Surrogate-model predictions

Calculations on K on Si's site next to interstitial Be in β-Si3N4 with ML-HSE06 (remark: shallow levels aren't counted) yield a -1/-3 level relative to the VBM of 4.98 eV.